Properties predicted by machine learning for real and hypothetical materials

Formula & Symmetry & System & Functional & Remark & Result \\
\hline
PbMg$_{24}$Zn$_7$O$_{32}$ & Pm$\bar{3}$m & - & ML-rev-vdW-DF2 & - & estimated band gap 1.7 eV \\
LiZnP & F$\bar{4}$3m & - & ML-DFT (r2SCAN) & - & electronic permittivity by r2SCAN 9 \\
Cu(111)–BaF$_2$(110) interface & - & - & ML-r2SCAN+rVV10 with HSE06 band edges & - & electron barrier 4.1 eV \\
KAgF$_3$ & Pnma & - & ML-PBEsol+U & - & static permittivity 9 \\
CeThTi6O16 & Cm & - & ML-DFT (r2SCAN) & - & mean electron mass 34 electron masses \\
emplectite BiCuS$_2$ & - & As incorporated on the Cu sublattice & ML-r2SCAN+rVV10 with HSE06 band edges & further charges may be stable & transition level above valence band (0/-1) 1.2 eV \\
a-Zr$_{0.55}$Ba$_{0.33}$Ti$_{0.12}$O$_{1.67}$ & - & - & ML-r2SCAN+rVV10 & a learned potential made the glass & density 5.1 g/cm³ \\
Mg$_3$Si$_2$ & P4/mbm & - & ML-DFT (r2SCAN) & - & bulk modulus 63 GPa \\
Gd$_2$MgTiTlGa$_3$O$_{12}$ & P3m1 & - & ML-DFT (r2SCAN) & - & static permittivity 23 \\
YSbTe & P4/nmm & - & ML-r2SCAN+rVV10 & - & plasma frequency 4.6 eV \\
film of ScAl$_3$N$_4$(010) [wurtzite (11-20)] on CdTe(100) & - & - & ML-r2SCAN+rVV10 with HSE06 band edges & - & valence offset (film less substrate) -1.5 eV \\
amorphous SiO2/HfO2 with an oxide layer of 50% Ac and 50% Gd & - & - & ML-DFT (r2SCAN) & a learned potential made the glass; this method failed a lab check; the HfO2 is largely crystalline & threshold shift -0.55 V \\
AlCr$_2$In$_4$GaS$_{12}$ & C2/c & T = 300 K & ML-DFT (r2SCAN) & - & isotopically pure lattice thermal conductivity 2.8 W/(m K) \\
C12H11CdCl2N5O3 & P-1 & - & ML-r2SCAN+rVV10 & - & shear modulus 7 GPa \\
KYCu2(MoO4)2 & P212121 & - & ML-DFT (r2SCAN) & - & hole mass 4 m_e \\
Ir(001)–SrO-ended SrTiO$_3$(001) interface & - & - & ML-r2SCAN+rVV10 with HSE06 band edges & - & electron barrier 1.0 eV \\
Sc$_3$Te$_4$ & R$\bar{3}$m & - & ML-PBEsol + SOC & - & resistivity at 300 K 63 μΩ cm \\
Cs$_3$Ca$_2$NpCr$_2$Se$_2$S$_7$ & P$\bar{1}$ & interchange of one Ca atom and one S atom, charge: 0 & ML-DFT (r2SCAN) & - & energy to exchange two nearby atoms 4.5 eV \\
a-Al$_{0.4}$Y$_{0.31}$Zr$_{0.21}$Ge$_{0.08}$O$_{1.65}$ & - & - & ML-r2SCAN+rVV10 & a learned potential made the glass & density 4.5 g/cm³ \\
Ni$_3$Al & Pm$\bar{3}$m & (111) facet & ML-DFT (r2SCAN) & - & adsorption energy of H by r2SCAN -0.9 eV \\
W$_{0.62}$P$_{0.2}$Si$_{0.14}$B$_{0.04}$ metallic glass & - & - & ML-DFT (r2SCAN) & a learned potential made the glass; the modulus is about 15% above a fully relaxed glass's & Young's modulus 216 GPa \\
MgCoSi$_4$ & P6/mmm & - & ML-DFT (r2SCAN) & - & energy of formation -0.1 eV per atom \\
BiOS & Cmce & (100) facet, from the bulk band edges & ML-hybrid DFT (HSE06) & - & ionization potential 5.3 eV \\
Hg$_4$BeSe$_5$ & I$\bar{4}$ & vacant Se site & ML-DD-RSH-CAM & further charges may be stable & transition level above valence band (+1/0) 0.7 eV \\
tetrarooseveltite (BiAsO$_4$) & - & - & ML-DFT (r2SCAN) & - & mean lattice thermal conductivity with one isotope of each element at 300 K by the Boltzmann equation in r2SCAN 2.6 W/(m K) \\
SrGd$_2$In$_2$O$_7$ & I4/mmm & - & ML-r2SCAN and HSE06 & - & electronic permittivity 3.9 \\
film of YInO$_3$(10$\bar{1}$0) on PbSe(100) & - & - & ML-r2SCAN+rVV10 with HSE06 band edges & - & valence offset (film less substrate) -2.7 eV \\
C$_{15}$H$_{26}$Cl$_2$N$_2$Zn & P1 & - & ML-r2SCAN+rVV10 & - & mean electron mass 6 electron masses \\
Nb$_5$SiRu$_6$ & Immm & - & ML-DFT (r2SCAN) & - & plasma frequency 3.2 eV \\
amorphous Al54W30Te16 oxide & - & - & ML-r2SCAN+rVV10 & a learned potential made the glass & Young's modulus 67 GPa \\
HgWH$_2$Cl$_8$ & P$\bar{1}$ & - & ML-r2SCAN+U+rVV10 & - & mean electron mass 4 electron masses \\
Cs$_2$Mg$_2$Be$_3$F$_{12}$ & P2$_1$3 & Ca incorporated on the Cs sublattice & ML-r2SCAN with HSE06 band edges & further charges may be stable & transition level above valence band (0/-1) 8.9 eV \\